Values estimated by a neural network for real and hypothetical materials.

We ran ML-r2SCAN+rVV10 with HSE06 band edges on Zn(0001) on Mg-ended KMgF3(001) (cubic perovskite structure) and found that its Schottky barrier Φn is 4.55 eV.
When the lithiophosphate-structured Li3PO4(010)–In(101) interface is calculated with ML-r2SCAN+rVV10 with HSE06 band edges, the Schottky barrier Φn is 4.13 eV.
When the rock salt-structured LiCl(001)–RuAl(110) interface is calculated with ML-r2SCAN+rVV10 with HSE06 band edges, the Schottky barrier Φn is 3.77 eV.
We ran ML-r2SCAN+rVV10 with HSE06 band edges on the Hf-ended orthorhombic perovskite-structured SrHfO3(010)–Ga(010) interface and found that its Schottky barrier Φn is 2.36 eV.
We ran ML-r2SCAN+rVV10 with HSE06 band edges on the orthorhombic perovskite-structured LaScO3(010)–Cd(0001) interface and found that its Schottky barrier Φn is 2.56 eV.
We ran ML-r2SCAN+rVV10 with HSE06 band edges on the wurtzite-structured BeO(10−10)–Cu3Au(111) interface and found that its Schottky barrier Φn is 5.48 eV.
When the C(111) (diamond type)–Cu3Au(111) interface is calculated with ML-r2SCAN+rVV10 with HSE06 band edges, the Schottky barrier Φn is 3.81 eV.
When the orthorhombic perovskite-structured LaGaO3(100)–Fe(110) interface is calculated with ML-r2SCAN+rVV10 with HSE06 band edges, the Schottky barrier Φn is 1.72 eV.
We ran ML-r2SCAN+rVV10 with HSE06 band edges on the BaO-ended cubic perovskite-structured BaTiO3(001)–Pb(001) interface and found that its Schottky barrier Φn is 2.10 eV.
We ran ML-r2SCAN+rVV10 with HSE06 band edges on the lithium niobate-structured LiTaO3(11−20)–Ni(001) interface and found that its Schottky barrier Φn is 1.52 eV.
We ran ML-r2SCAN+rVV10 with HSE06 band edges on the In2O3(110) (bixbyite type)–Cu3Au(111) interface and found that its Schottky barrier Φn is 0.09 eV.
When the scheelite-structured CaWO4(001)–Pd(111) interface is calculated with ML-r2SCAN+rVV10 with HSE06 band edges, the Schottky barrier Φn is 1.77 eV.
We ran ML-r2SCAN+rVV10 with HSE06 band edges on the wolframite-structured MgWO4(010)–Au(111) interface and found that its Schottky barrier Φn is 1.75 eV.
We ran ML-r2SCAN+rVV10 with HSE06 band edges on the fluorite-structured SrF2(111)–Pt3Sn(111) interface and found that its Schottky barrier Φn is 4.11 eV.
We ran ML-r2SCAN+rVV10 with HSE06 band edges on the thortveitite-structured Y2Si2O7(110)–Nb(110) interface and found that its Schottky barrier Φn is 1.79 eV.
We ran ML-r2SCAN+rVV10 with HSE06 band edges on the orthorhombic perovskite-structured LaInO3(001)–RuAl(110) interface and found that its Schottky barrier Φn is 1.35 eV.
When the X2 oxyorthosilicate-structured Y2SiO5(−111)–TiN(001) interface is calculated with ML-r2SCAN+rVV10 with HSE06 band edges, the Schottky barrier Φn is 2.01 eV.
We ran ML-r2SCAN+rVV10 with HSE06 band edges on the Al-ended γ-LiAlO2-structured LiAlO2(101)–Pt(001) interface and found that its Schottky barrier Φn is 3.82 eV.
When the lithium niobate-structured LiTaO3(10−10)–Pb(111) interface is calculated with ML-r2SCAN+rVV10 with HSE06 band edges, the Schottky barrier Φn is 1.11 eV.
When the M′-fergusonite-structured YTaO4(010)–Bi(0001) interface is calculated with ML-r2SCAN+rVV10 with HSE06 band edges, the Schottky barrier Φn is 1.34 eV.
When the SiO2(101) (α-cristobalite type)–Zn(0001) interface is calculated with ML-r2SCAN+rVV10 with HSE06 band edges, the Schottky barrier Φn is 3.63 eV.
We ran ML-r2SCAN+rVV10 with HSE06 band edges on the Pb-ended tetragonal perovskite-structured PbTiO3(100)–Ga(010) interface and found that its Schottky barrier Φn is 1.36 eV.
When Ir(111) on Sr2TiO4(001) (K2NiF4 structure) is calculated with ML-r2SCAN+rVV10 with HSE06 band edges, the Schottky barrier Φn is 1.28 eV.
We ran ML-r2SCAN+rVV10 with HSE06 band edges on the rock salt-structured KCl(001)–Pd(001) interface and found that its Schottky barrier Φn is 2.82 eV.
We ran ML-r2SCAN+rVV10 with HSE06 band edges on the spinel-structured ZnGa2O4(001)–Nb(110) interface and found that its Schottky barrier Φn is 0.34 eV.
We ran ML-r2SCAN+rVV10 with HSE06 band edges on the scheelite-structured BaWO4(101)–Ca(111) interface and found that its Schottky barrier Φn is 0.84 eV.
When AgMg(110) on MoO3(100) (molybdite structure) is calculated with ML-r2SCAN+rVV10 with HSE06 band edges, the Schottky barrier Φn is 0.38 eV.
We ran ML-r2SCAN+rVV10 with HSE06 band edges on the scheelite-structured BaWO4(001)–Ag(001) interface and found that its Schottky barrier Φn is 1.94 eV.
When the fluorite-structured CeO2(111)–Au(001) interface is calculated with ML-r2SCAN+rVV10 with HSE06 band edges, the Schottky barrier Φn is 0.95 eV.
We ran ML-r2SCAN+rVV10 with HSE06 band edges on Pb(111) on InTaO4(010) (wolframite structure) and found that its Schottky barrier Φn is 1.93 eV.
When the K2NiF4-structured Sr2TiO4(001)–Cd(0001) interface is calculated with ML-r2SCAN+rVV10 with HSE06 band edges, the Schottky barrier Φn is 0.87 eV.
We ran ML-r2SCAN+rVV10 with HSE06 band edges on the β-NaFeO2-structured LiGaO2(010)–Hf(0001) interface and found that its Schottky barrier Φn is 0.73 eV.